Machine-learning estimates, not calculations

| formula | space group | system | functional | remark | result |
|---|---|---|---|---|---|
| monoclinic HfO2 | P21/c | pair made of interstitial Ni and O-site S | ML-estimated hybrid DFT (HSE06) | shallow levels aren't counted | E(+4/+2) - E_VBM 1.53 eV |
| corundum (Al2O3) | - | pair made of interstitial Li and interstitial C | estimated hybrid DFT (HSE06) | shallow levels aren't counted | E(+1/0) - E_VBM 4.55 eV |